Calculated results with some random noise added

monoclinic hafnium oxide, Ti_Hf–Lu_Hf center | approximate HSE06 | donor ionization energy (0/1+): 5.26 eV